Machine-learning estimates for materials that may not exist (not simulated directly).

| Formula | Space group | Case | Theory | Remark | E_vac − E_CBM [eV] |
|---|---|---|---|---|---|
| NbInBa4Se8 | Cmmm | (010) slab, from the bulk band edges | ML-DFT (r2SCAN) | - | 3.68 |
| Sr6YSmSc6O18 | R-3 | (3-2-12) slab, from the bulk band edges | ML-hybrid DFT (HSE06) | 4f levels left out | 0.48 |